Estimates, from a fitted model

Columns: ML-estimated band gap energy [electronvolts]; ML-estimated Debye temperature [kelvins]
Cr2O7Zr2 | 2.95 640
RbYTa2O7 | 3.95 370
Na2Be0.24Si2Hg2.76S8 | 2.90 200
LaV0.95Ti0.05O3 | 1.02 460
AgO8TaV2 | 2.14 330
K3Ga0.1Cu2Bi4.9S10 | 0.88 210
LaS2Tl | 2.46 200
GaSb0.75As0.25 | 0.66 280
Dy4S12Sn3 | 1.54 290
ZnHg2.91Sr0.09Se2Cl4 | 2.31 140
GaAlTe2 | 1.63 180
Ba2Mg0.2Ca1.8P2O | 1.41 290
As0.4Si0.6 | 1.06 380
W0.95Bi0.05O3 | 2.65 370
Mg0.61Mn0.39SiN2 | 4.03 760
PbTe0.45Se0.35O0.03S0.17 | 0.35 170
Ba2CuO3 | 1.35 330
La0.1Sr1.9YTaO6 | 4.73 440
Cs2I6Tc | 1.40 100
CaCe1.7La0.3S4 | 2.17 300
BBa2Te5Tl | 1.01 130
Ba0.975La0.025TiO3 | 3.25 420
monoclinic BiK2P2S7 (space group C2/c, no. 15) | 2.05 200
LaLiNbRbS5 | 2.40 240
Ba3GeSb2Se8 | 1.11 180
YZnAgTe3 | 1.12 180
SrV2SeO8 | 2.44 340
Cs2Na0.8Li0.2InCl6 | 4.91 190
Al0.7In0.3N | 3.69 660
AlGaSe3 | 2.65 250
lead tetraiodide (PbI4) | 1.64 97
Br8FeSn3 | 2.51 140